CuNi4 (space group I4/m) / ML-DFT-r2SCAN / ρ(300 K) 3.41 μΩ·cm
Hf4As3N (space group Pm-3m) / ML-DFT-r2SCAN / ρ(300 K) 36.6 μΩ·cm
ScPt4Zn3 (space group I4/mmm, tetragonal) / ML-DFT-r2SCAN / ρ(300 K) 7.7 μΩ·cm
Pa2AlGe5 (space group P4/mmm, tetragonal) / ML-DFT-PBEsol / ρ(300 K) 15.4 μΩ·cm
ScZnIn (space group C2/m) / ML-DFT-r2SCAN / ρ(300 K) 29.2 μΩ·cm
AuRhB (space group Pnma, orthorhombic) / ML-DFT-r2SCAN / ρ(300 K) 19.2 μΩ·cm
Zr48CrSi15 (space group P1, triclinic) / ML-DFT-r2SCAN / ρ(300 K) 206 μΩ·cm
TiNi5Te2 (space group I4/mmm, tetragonal) / ML-PBEsol with spin–orbit coupling / ρ(300 K) 44.9 μΩ·cm
La5TiSi2Ag3S7 (space group Pc, monoclinic) / ML-DFT-PBEsol / ρ(300 K) 90 μΩ·cm
Mg2Ni3Ga4 (space group P-3m1) / ML-DFT-r2SCAN / ρ(300 K) 11.8 μΩ·cm
ZrVSe4 (space group C2/m) / ML-DFT-r2SCAN / ρ(300 K) 121 μΩ·cm
ZrCoNiAl (space group F-43m) / ML-DFT-r2SCAN / ρ(300 K) 31.4 μΩ·cm
YNi3B2 (space group P6/mmm, hexagonal) / ML-DFT-r2SCAN / ρ(300 K) 29.1 μΩ·cm
Mg3Ga2Si8B6Rh (space group R-3m, rhombohedral) / ML-DFT-r2SCAN / ρ(300 K) 45.1 μΩ·cm
Li12ZnBiPb2 (space group Pmm2, orthorhombic) / ML-DFT-r2SCAN / ρ(300 K) 26.0 μΩ·cm
LiTa6O10 (space group Cmce, orthorhombic) / ML-DFT-r2SCAN / ρ(300 K) 121 μΩ·cm